Estimated by a model fitted to DFT

{"compound": "beta-Ga2O3", "space_group": "C2/m", "system": "pair made of lanthanum substituting for gallium and lanthanum substituting for gallium", "method": "surrogate HSE06", "remark": "shallow levels aren't counted", "(+/0) level's depth below the conduction band minimum [eV]": 3.52}
{"compound": "wurtzite ZnO", "space_group": "P63mc", "system": "pair made of indium substituting for zinc and chlorine substituting for oxygen", "method": "ML-estimated HSE06", "Eb for p-type limit, EF = Ev (energy released on pairing) [eV]": -0.79}